Surrogate-model predictions

surrogate r²SCAN+rVV10 predicts that Nb(100) grown on NbC(100) has a work of separation of 4.77 J/m².

surrogate r²SCAN+rVV10 gives P42/mnm MoO2(100) on P4/mmm Ba2Nb5O9(001) a work of separation of 1.88 J/m².